A fitted model's guesses for real and hypothetical materials (not simulated directly):

When MgCr2Te4 (P-42m) is calculated with ML-r²SCAN+rVV10, the hole mass parallel to the c-axis is 1.3 m₀.